Estimates for ideal, clean interfaces

Nb3B2 (110) on top of Ho2O2Se (0001) was studied in ML-r²SCAN+rVV10 (remark: this method failed a lab check: work of separation), where its work of separation equals 2.24 J/m².

Cmcm ScGe(111) on Cc Cu2SiSe3(010) was studied in ML-r²SCAN+rVV10 (remark: this method failed a lab check: work of separation), where its work of separation equals 1.37 J/m².

Within ML-r²SCAN+rVV10, NiSi (001) on top of AlAs (110) (remark: this method failed a lab check: work of separation) is found to have a work of separation of 1.56 J/m².

Within ML-r²SCAN+rVV10, ZrSe2 (0001) on top of Ar (110) is found to have a work of separation of 0.13 J/m².

Within ML-r²SCAN+rVV10, P63/mmc NiSb(10-10) on Fm-3m Ir(110) is found to have a work of separation of 2.8 J/m².

HfC (100) on top of CaMg2Sb2 (0001) was studied in ML-r²SCAN+rVV10 (remark: this method failed a lab check: work of separation), where its work of separation equals 0.92 J/m².

YPd3 (111) on top of SiGe (110) was studied in ML-r²SCAN+rVV10 (remark: this method failed a lab check: work of separation), where its work of separation equals 2.68 J/m².

FeB (001) on top of BeSe (110) was studied in ML-r²SCAN+rVV10 (remark: this method failed a lab check: work of separation), where its work of separation equals 0.74 J/m².

Within ML-r²SCAN+rVV10, the Pb (111)/Ta-ended TaN (0001) (ε-TaN structure) interface (remark: this method has passed no lab check, and failed one on pairs that react) is found to have a work of separation of 3.27 J/m².

P6422 TaSi2(10-10) on P-3m1 Sc2C(01-11) was studied in ML-r²SCAN+rVV10, where its work of separation equals 3.09 J/m².

Within ML-r²SCAN+rVV10, hexagonal Co (10-10) on top of AgLaOS (001) (remark: this method failed a lab check: work of separation) is found to have a work of separation of 1.71 J/m².

Within ML-r²SCAN+rVV10, Ni3P (101) on top of Bi2Te2S (0001) (remark: this method failed a lab check: work of separation) is found to have a work of separation of 0.99 J/m².

Ba2PdF6 (100) on top of cubic CdS (100) was studied in ML-r²SCAN+rVV10, where its work of separation equals 0.7 J/m².

Ti5Se4 (110) on top of Pd3S (001) was studied in ML-r²SCAN+rVV10, where its work of separation equals 1.66 J/m².

MgRh2O4 (100) on top of CuRhO2 (01-12) was studied in ML-r²SCAN+rVV10, where its work of separation equals 2.16 J/m².

Within ML-r²SCAN+rVV10, Ni5Ge3 (100) on top of Ta5B6 (010) is found to have a work of separation of 5.16 J/m².